Estimates for ideal, clean interfaces

Task: estimate the ML-estimated r2SCAN+rVV10 result for the scandium diboride (11-20)/lithium hydroxide (001) interface (remark: this method failed a lab check: work of separation).
Answer: work of separation 1.03 J/m²

Task: estimate the ML-estimated r2SCAN+rVV10 result for the iridium oxide (100)/nickel monoaluminide (110) interface.
Answer: work of separation 3.41 J/m²

Q: What does ML-estimated r2SCAN+rVV10 give for Fm-3m Co(110) on R-3m NaInSe2(10-14) (remark: this method failed a lab check: work of separation)?
A: The work of separation is 1.68 J/m².

Q: What does ML-estimated r2SCAN+rVV10 give for the thorium monotelluride (100)/SrCaSi (001) interface (remark: this method failed a lab check: work of separation)?
A: The work of separation is 1.47 J/m².

Task: estimate the ML-estimated r2SCAN+rVV10 result for the Na2PtO2 (011)/InPS4 (100) interface.
Answer: work of separation 0.38 J/m²

Q: What does ML-estimated r2SCAN+rVV10 give for osmium (0001) deposited on hafnium silicate (100) (remark: this method failed a lab check: a work of adhesion's change between two substrates)?
A: The work of separation is 1.09 J/m².

Task: estimate the ML-estimated r2SCAN+rVV10 result for I-4 Zr3Te(101) on I4/mmm Bi2O2Se(101) (remark: this method failed a lab check: work of separation).
Answer: work of separation 2.11 J/m²

Task: estimate the ML-estimated r2SCAN+rVV10 result for the Nb3B4 (001)/potassium hydride (110) interface (remark: this method failed a lab check: work of separation).
Answer: work of separation 1.21 J/m²

Task: estimate the ML-estimated r2SCAN+rVV10 result for the TmIn3 (100)/dihafnium sulfide (10-12) interface.
Answer: work of separation 2.88 J/m²

Task: estimate the ML-estimated r2SCAN+rVV10 result for the HfIr3 (100)/dicobalt silicide (001) interface.
Answer: work of separation 4.89 J/m²

Q: What does ML-estimated r2SCAN+rVV10 give for the SrSn (001)/copper gallium sulfide (101) interface (remark: this method failed a lab check: work of separation)?
A: The work of separation is 1.44 J/m².

Task: estimate the ML-estimated r2SCAN+rVV10 result for Pm-3n Nb3Ge(100) on I4/m Ti5Te4(110).
Answer: work of separation 1.79 J/m²

Q: What does ML-estimated r2SCAN+rVV10 give for the vanadium diboride (10-12)/SrZn2As2 (0001) interface (remark: this method failed a lab check: work of separation)?
A: The work of separation is 2.08 J/m².

Q: What does ML-estimated r2SCAN+rVV10 give for the nickel arsenide (10-10)/LaGa2 (10-11) interface?
A: The work of separation is 1.91 J/m².

Task: estimate the ML-estimated r2SCAN+rVV10 result for the InGaN2 (100) [wurtzite (11-20)]/aluminum niobate (001) interface.
Answer: work of separation 0.96 J/m²

Task: estimate the ML-estimated r2SCAN+rVV10 result for Cmcm CaTi2O4(001) on Cmcm Hf3AlN(001).
Answer: work of separation 2.5 J/m²